Compound	Space group	System	Theory	Remark	Result
Zr2Pt7Au	#38	-	ML-r²SCAN	-	ωp 3.75 eV
CaGd2BiAsS7	#2	-	ML-HSE	-	electronic part of the relative permittivity (εel) 7.30
Cs2Ca18La4O3	#225	migration of the oxygen vacancy, path: the easiest	ML-r²SCAN on a learned potential's paths	-	migration energy 2.43 eV
Ba(110)/MgF2(100)	-	-	ML-r²SCAN+rVV10	this method failed a lab check	separation work 0.50 J m⁻²
ordered SrMg1.5Zn1.5Te4	#164	-	ML-r²SCAN+rVV10	without LO-TO splitting	top zone-centre optical mode 269 cm-1
Ba3Zn4In18Ga2	#123	-	ML-r²SCAN	-	G 16.2 GPa
amorphous (Ta2O5)0.786(SrO)0.143(MgO)0.071	-	-	ML-r²SCAN+rVV10	a learned potential made the glass	Young's modulus E 89 GPa
amorphous (GeO2)0.974(Ta2O5)0.026	-	-	an ML model of a learned potential	-	dens. 3.34 g/cm³
amorphous Sb47Al48Ti5 oxide	-	-	ML-HSE	a learned potential made the glass	estimated Eg (with band tails) 3.99 eV
Mo4Mn2Si5	#72	-	ML-r²SCAN	-	estimated bandgap energy 0.00 eV
PdSn2Br6	#15	-	ML-r²SCAN+U	-	hole effective mass mh* 2.11 m0
Pa3Au4Zn2	C2/m	-	ML-r²SCAN+rVV10	-	E_form -0.44 eV per atom
Cu35Hf28Y18B19 glass	-	-	ML-r²SCAN	a learned potential made the glass	dens. 8.89 g/cm³
MgIrIn	#136	-	ML-r²SCAN	-	intrinsic resistivity at 300 K 14.6 μΩ·cm
Hf2Fe3Sb2	#43	-	ML-r²SCAN	-	E_form -0.16 eV per atom
hexagonal NbB2(10-11)/hexagonal AlN(11-20) stack	-	-	ML-r²SCAN+rVV10 with HSE06 band edges	this method failed a lab check	n-type Schottky barrier 2.57 eV
Yb3Y3Sn2Pt2Au2	P4/nmm	(001) surface	ML-r²SCAN+rVV10	-	electron work function 3.69 eV
PtAg2	#63	-	ML-r²SCAN	-	ωp 6.13 eV
Y3Sc3InSbSe12	#57	-	ML-r²SCAN	-	r2SCAN high-frequency relative permittivity 9.2
Ba4NbVCu2O12	#4	-	ML-r²SCAN+U	-	estimated bandgap energy 0.80 eV
CsN25As3	#156	-	ML-r²SCAN	-	estimated bandgap energy 0.36 eV
PdV2O6	#15	at 300 K	ML-r²SCAN	-	lattice thermal conductivity κ_pure of isotopically pure material 3.7 W/m-K
MoZrO4	#113	-	ML-HSE	-	estimated bandgap energy 1.19 eV
interface of Ga0.1875In0.8125As with InAs, coherently strained to (110)-oriented In0.25Al0.75As	-	-	ML-HSE06 + spin-orbit coupling	this method failed a lab check	VBO (In0.8125Ga0.1875As relative to InAs) -0.08 eV